Output of a DFT surrogate for known or invented materials (not simulated directly)

When B4VW (P6/mmm) is calculated with ML-r2SCAN, the spectral reflectance R(λ) at 633 nm is 69 %.